| Compound | Symmetry | Theory | Birefringence at 589 nm |
|---|---|---|---|
| orthorhombic SmI3 | Cmcm | ML-r2SCAN+rVV10 shifted to the HSE06 gap | 0.162 |
| triclinic Mo4Dy2O15 | P-1 | ML-r2SCAN+U | 0.070 |
| trigonal Bi2Sr2S5 | P-3m1 | ML-r2SCAN+rVV10 shifted to the HSE06 gap | 0.27 |
| triclinic Ag10LiNaF12 | P-1 | ML-r2SCAN shifted to the HSE06 gap | 0.098 |